Task: estimate the ML-r2SCAN+rVV10 result for K4AgCl6 [P4/mnc].
Answer: average electron effective mass 2.9 mₑ

Task: estimate the ML-r²SCAN result for Al2F2GeO4 [Pnma].
Answer: average electron effective mass 0.47 mₑ

Task: estimate the ML-r2SCAN+U result for CaCrFeO4 [I4mm].
Answer: average electron effective mass 8.6 mₑ

Q: What does ML-r2SCAN+rVV10 give for GaRb6Sb3 [P2_1/m]?
A: The average electron effective mass is 0.277 mₑ.

Task: estimate the ML-r2SCAN+rVV10 result for C6H6ClNO2S [Cc].
Answer: average electron effective mass 6.0 mₑ

Q: What does ML-r²SCAN give for Na4Fe3GaO8 [R-3m]?
A: The average electron effective mass is 3.0 mₑ.

Task: estimate the ML-r²SCAN result for Gd16O21 [C2/m].
Answer: average electron effective mass 1.65 mₑ

Q: What does ML-r²SCAN give for Dy2O4Sr [Pnma]?
A: The average electron effective mass is 0.73 mₑ.

Q: What does ML-r2SCAN+rVV10 give for B21ClH21Sn [R3]?
A: The average electron effective mass is 3.1 mₑ.

Q: What does ML-r2SCAN+rVV10 give for K3NbS3Te [Pnma]?
A: The average electron effective mass is 2.18 mₑ.

Task: estimate the ML-r2SCAN+rVV10 result for ordered LaAsNBr2Cl3 [Cmce].
Answer: average electron effective mass 2.59 mₑ

Q: What does ML-r2SCAN+rVV10 give for AcMgGeBr [P-1]?
A: The average electron effective mass is 0.57 mₑ.

Q: What does ML-r2SCAN, without spin-orbit coupling, over all directions give for AlBaBe2Ge2O11Ta [P2_1/m]?
A: The average electron effective mass is 0.89 mₑ.

Task: estimate the ML-HSE06 with spin-orbit coupling where it matters, over all directions result for AgZnInO3 [I-4c2] (carriers: electrons).
Answer: average electron effective mass 0.230 mₑ

Q: What does ML-r2SCAN+rVV10 give for ordered Mg0.25Hg0.75Te [P-43m]?
A: The average electron effective mass is 0.053 mₑ.

Task: estimate the ML-r²SCAN result for Ga7LaO32Pb8Rb8 [Pnma].
Answer: average electron effective mass 0.41 mₑ

Q: What does ML-r2SCAN+rVV10 give for O2SSeTe4Tl4 [P2_1]?
A: The average electron effective mass is 0.42 mₑ.

Q: What does ML-r2SCAN+U give for Li3Mg2TeO6 [P-1]?
A: The average electron effective mass is 1.39 mₑ.

Task: estimate the ML-r2SCAN+rVV10 result for K2PbZrTe4 [P2/m].
Answer: average electron effective mass 0.58 mₑ

Q: What does ML-r2SCAN+rVV10 give for BaNpPo3 [Pnma]?
A: The average electron effective mass is 3.1 mₑ.

Task: estimate the ML-r²SCAN result for Sm3CoAlS7 [P63].
Answer: average electron effective mass 8.2 mₑ

Q: What does ML-r2SCAN+U+rVV10 give for Cl8NiTl6 [P2_1]?
A: The average electron effective mass is 11.7 mₑ.

Q: What does ML-r²SCAN give for N2Sr3 [P3_112]?
A: The average electron effective mass is 0.244 mₑ.

Task: estimate the ML-r2SCAN+U result for FeLaNaNbO6 [P2_1].
Answer: average electron effective mass 9.7 mₑ

Q: What does ML-r2SCAN+rVV10 give for C7H7IN2O3 [P-1]?
A: The average electron effective mass is 6.0 mₑ.

Task: estimate the ML-r2SCAN+rVV10 result for CsRb3K4Cl8 [P-1].
Answer: average electron effective mass 0.45 mₑ

Q: What does ML-r²SCAN give for CsKO3Se [P-3m1]?
A: The average electron effective mass is 1.70 mₑ.

Task: estimate the ML-r²SCAN result for BeO4VY [Pnma].
Answer: average electron effective mass 6.2 mₑ

Q: What does ML-r2SCAN+rVV10 give for FH7N3S12 [P-1]?
A: The average electron effective mass is 5.4 mₑ.

Task: estimate the ML-r2SCAN+U result for Cs2Ni2O3S3Te [P-1].
Answer: average electron effective mass 5.3 mₑ

Q: What does ML-r²SCAN give for Cs2SrF4 [P-4m2]?
A: The average electron effective mass is 0.49 mₑ.

Q: What does ML-r²SCAN give for O4SnW [I4_1/a]?
A: The average electron effective mass is 2.10 mₑ.